# Learned estimates of DFT results for known or invented materials

ML-DD-r²SCANH with spin-orbit coupling predicts that Sr14ZrV9W7O47 (space group Pca21) has an energy by which the lowest direct gap exceeds the band gap with the DD-r2SCANH functional of 0.05 eV.